Estimates for ideal, clean interfaces

With ML-estimated r²SCAN+rVV10, we obtain for a monoclinic TaTe₂(20-1)/orthorhombic Y₄C₅(010) junction an ideal work of separation (W_sep) of 1.51 J m⁻².
Calculations on F-43m NbRuSb(100) on I4/mmm SnF4(001) with ML-estimated r²SCAN+rVV10 yield an ideal work of separation (W_sep) of 1.4 J m⁻².
Calculations on a TaN(10-11) [P-62m]/orthorhombic NaAlF₄(010) junction with ML-estimated r²SCAN+rVV10 (remark: this method failed a lab check: work of separation) yield an ideal work of separation (W_sep) of 0.41 J m⁻².
With ML-estimated r²SCAN+rVV10, we obtain for Fd-3m HfW2(110) on R-3m SrSn2As2(0001) an ideal work of separation (W_sep) of 2.55 J m⁻².
With ML-estimated r²SCAN+rVV10, we obtain for a cubic TbHg(100)/cubic Al(100) junction an ideal work of separation (W_sep) of 2.29 J m⁻².
With ML-estimated r²SCAN+rVV10, we obtain for an orthorhombic Fe₃Al₂Si₄(001)/hexagonal CaAgAs(0001) junction (remark: this method failed a lab check: work of separation) an ideal work of separation (W_sep) of 1.27 J m⁻².
Calculations on a tetragonal NbTe₄(100)/cubic SrTl(110) junction with ML-estimated r²SCAN+rVV10 yield an ideal work of separation (W_sep) of 1.14 J m⁻².
Calculations on a cubic HfMo₂(111)/hexagonal Zn(0001) junction with ML-estimated r²SCAN+rVV10 yield an ideal work of separation (W_sep) of 3.48 J m⁻².
Calculations on Pm-3m TbMg(110) on Fm-3m NbC(100) with ML-estimated r²SCAN+rVV10 yield an ideal work of separation (W_sep) of 2.35 J m⁻².
With ML-estimated r²SCAN+rVV10, we obtain for the Al₃Sc(111)/WO₃(−101) interface (remark: this method failed a lab check: a work of adhesion's change between two substrates) a separation work of 1.43 J m⁻².
With ML-estimated r²SCAN+rVV10, we obtain for a cubic YNi₂(111)/tetragonal CoGa₃(111) junction an ideal work of separation (W_sep) of 3.09 J m⁻².
With ML-estimated r²SCAN+rVV10, we obtain for Fm-3m SrSe(100) on P63/mmc WSe2(0001) an ideal work of separation (W_sep) of 0.32 J m⁻².
Calculations on a cubic Nb₃Ge(110)/hexagonal ZrB₂(10-11) junction with ML-estimated r²SCAN+rVV10 yield an ideal work of separation (W_sep) of 4.09 J m⁻².
With ML-estimated r²SCAN+rVV10, we obtain for P63mc ZnS(10-10) on R-3m RbSmSe2(0001) an ideal work of separation (W_sep) of 0.26 J m⁻².
Calculations on Pm-3m Cu3Au(100) on Fm-3m Ir(100) with ML-estimated r²SCAN+rVV10 yield an ideal work of separation (W_sep) of 5.38 J m⁻².
Calculations on P21/m In6S7(100) on I4/mmm Dy2O2Te(103) with ML-estimated r²SCAN+rVV10 yield an ideal work of separation (W_sep) of 0.93 J m⁻².